# Surrogate-model predictions for possibly hypothetical materials (not first-principles results)

1. NaPbInF6(100) surface (P42nm): ML-r²SCAN ionization potential (IP) 7.86 eV
2. gallium oxide(131) surface (C2/m): ML-PBEsol ionization potential (IP) 7.11 eV
3. Sr2LaMoO5N(110) surface (Cmc21): ML-r²SCAN ionization potential (IP) 5.08 eV
4. sodium dihydrogen phosphide(22-1) surface (C2/c): ML-r2SCAN+rVV10 ionization potential (IP) 4.48 eV